Approximate values from a learned model for real and hypothetical materials:

crystal, symmetry, case, method, remark, result
MgCu2/CdSe (000-1), -, -, ML-r2SCAN with HSE06 band edges, this method failed a lab check, electron barrier -0.1 eV
Sc2AsO4, "Imma, no. 74", "neutral missing As atom, under arsenic-rich conditions", ML-r2SCAN+U, -, defect formation energy -0.7 eV
SnTiSe, "P4/nmm, no. 129", "neutral missing Se atom, under selenium-rich conditions", ML-r2SCAN, -, defect formation energy 3.2 eV
CdCa2Te3, "P-3m1, no. 164", missing Ca atom, ML-HSE06, further charges may be stable, transition level above valence band (0/-1) 0.2 eV
Al4Ga3TlI16, "P1, no. 1", -, ML-r2SCAN, -, energy of formation -0.7 eV per atom
sphalerite zinc telluride, -, "H interstitial, growth conditions giving the lowest defect formation energy", ML-r2SCAN+rVV10 with HSE06 band edges, further charges may be stable, formation energy with Fermi level in mid gap 2.2 eV
I-doped W at 650 K, -, -, ML-r2SCAN, -, free energy of segregation to grain boundaries -2.4 eV
Co4LaO8, "C2/m, no. 12", -, ML-r2SCAN+U, -, mean electron mass 11 electron masses
Be3Zn2CuSe6, P1, -, ML-r2SCAN, -, estimated band gap 0.0 eV
amorphous Hf21.8Sc15.2O56.1N6.9, -, -, ML-r2SCAN, a learned potential made the glass, static dielectric constant 21
Os (0001) on an YOF (0001) substrate, -, -, ML-r2SCAN+rVV10 with HSE06 band edges, -, electron barrier 3.4 eV
Au (110)/single-layer SnSe, -, -, ML-r2SCAN+rVV10 with HSE06 band edges, this method failed a lab check, electron barrier 0.8 eV
CaPb3 on Si(110), -, -, ML-r2SCAN with HSE06 band edges, this method failed a lab check, electron barrier 0.6 eV
TiAlSbO6, "P4_2nm, no. 102", -, ML-HSE06, -, electronic permittivity 4.3
(100)-oriented Sn2AgPd8 surface, "I-4c2, no. 120", -, ML-r2SCAN, -, surface energy 1.4 J/m²
AuMo2Ta3, "P4/mmm, no. 123", "Mo diffusing interstitially, path: the easiest", ML-r2SCAN on a learned potential's paths, -, migration barrier 0.5 eV
TiSe2/single-layer MoTe2, -, -, ML-r2SCAN+rVV10 with HSE06 band edges, this method failed a lab check, electron barrier 1.4 eV
V2O5, P42/mbc, -, ML-r2SCAN+rVV10, -, estimated band gap 1.6 eV
amorphous Ta69Ca16Ge15 oxide, -, -, ML-r2SCAN+rVV10, a learned potential made the glass, Young's modulus 85 GPa
AlxGa1−xSb (x = 0.25)/InxGa1−xAs (x = 0.875) heterojunction (substrate: GaSb(001)), -, -, ML-HSE06 + SOC, this method failed a lab check, electron barrier from the first layer into the second -1.1 eV
Ti7Sn4, C2/m, (11-2) surface, ML-r2SCAN+rVV10, -, work function 4.3 eV
(0001)-oriented Pt4Zr2Sr3 surface, "P-3m1, no. 164", -, ML-r2SCAN, -, work function 2.7 eV
TaZn3La3Ba5O15, "P6_3mc, no. 186", -, ML-GW (G₀W₀@r2SCAN), -, estimated band gap 5.2 eV
ordered Zn0.5Cd0.5As2O6, "P4_2/mnm, no. 136", -, ML-r2SCAN, without LO-TO splitting, top optical phonon 869 cm⁻¹
ZnNi2Mn3, "P-3m1, no. 164", -, ML-PBEsol, -, resistivity at 300 K 15 μΩ cm
InNa5Cl6, "C2/m, no. 12", -, ML-r2SCAN+rVV10, -, estimated band gap 3.8 eV
amorphous Zn31.6Al17O40.1N11.3, -, -, ML-r2SCAN, a learned potential made the glass, static dielectric constant 11
CrMn2SbS6, "C2/c, no. 15", -, ML-r2SCAN+rVV10, -, estimated band gap 0.0 eV
(010)-oriented lithium orthoniobate surface, "Pmn2_1, no. 31", -, ML-r2SCAN, -, ionization potential 6.7 eV
Cu2Te2O5Cl2, "P-4, no. 81", -, ML-r2SCAN, -, electronic permittivity by r2SCAN 4.4
PtSe2O5, "P4/nmm, no. 129", -, ML-r2SCAN, -, mean electron mass 1.1 electron masses
BiTaO4, Pnna, Mo on Ta's site, ML-HSE06, further charges may be stable, transition level above valence band (+1/0) 2.9 eV